# Output of a DFT surrogate for materials that may not exist

compound, space group, theory, bulk modulus [GPa]
ZnSi3HgSe2S6, No. 10, ML-r2SCAN+rVV10, 24.0
CdSb4Te4, No. 166, ML-r2SCAN+rVV10, 36.4
CuAsF5, No. 60, ML-r2SCAN+rVV10, 31.6
BaNa3Po4O12, No. 204, ML-DFT (r2SCAN), 117